Q: What does ML-HSE06 give for PbCa₁₁Te₄S₈ in P1, no. 1?
A: The estimated band gap is 2.65 eV.